These calculated values have been blurred a little, so none is exact.

The value we adopt for the approximate LDA (Quantum ESPRESSO, on a learned potential's structure) segregation energy per defect of the Cu Σ5(210) grain boundary with S at interstitial site 1 is -1.17 eV.
In this work, the segregation energy per defect for the Σ5(310) symmetric tilt grain boundary in Mo with O on the large-volume substitutional site at the approximate r²SCAN level is -0.90 eV.
The predicted segregation energy per defect for the C-doped Cu Σ3(112) grain boundary (interstitial sites 1 and 2 both occupied), using approximate r²SCAN, is about 0.0 eV.
At the approximate r²SCAN level, the segregation energy per defect for the Ir Σ9(221) GB with Cl segregated to both the expanded and the compressed substitutional site is about -3.1 eV.
For the segregation energy per defect of a Σ11(113) rhodium grain boundary with hydrogen segregated to interstices 1 and 2, approximate LDA (Quantum ESPRESSO, on a learned potential's structure, mesh ang: 45) yields about -0.01 eV.
The predicted segregation energy per defect for a Σ3(111) grain boundary in W with H at interstitial site 1, using approximate r2SCAN (Ansatz, on a learned potential's structure, mesh ang: 32), is -1.7 eV.
Within approximate r²SCAN, the segregation energy per defect for the Σ13(320) Mo GB (variant 2) with C_i in cavity 1 comes to about -1.9 eV.
Checked the approximate r2SCAN (Ansatz, on a learned potential's structure, mesh ang: 32, spin orbit: True) segregation energy per defect for a Σ3(112) grain boundary in W with N at interstitial site 1 and got -1.40 eV.
Entry for a Σ3(112) grain boundary in Cu with S at interstitial site 1: approximate r2SCAN (VASP, on a learned potential's structure, cutoff ev: 450, mesh ang: 32) segregation energy per defect = about -0.7 eV.
We consider a (10-15) grain boundary in ruthenium with sulfur filling interstice 3 and carbon replacing the host atom at the open site, for which the approximate r²SCAN segregation energy per defect is about -1.77 eV.
The segregation energy per defect for a (10-11) GB in ruthenium decorated with O in void 1, in a supercell 3 times the size of the base cell, according to approximate r²SCAN, is -0.64 eV.
